# Approximate values from a learned model for possibly hypothetical materials

[an ML model of the study of adsorption in HSE06 (starting from r2SCAN's structures)] (210) FeB-type EuCu surface: adsorption energy of CO by HSE06 = -1.11 eV